Estimates for ideal, clean interfaces

{"formula": "ZrSiO4(100) on a RbDyO2(0001) substrate", "xc": "estimated r²SCAN+rVV10", "work of separation [J/m²]": 0.43}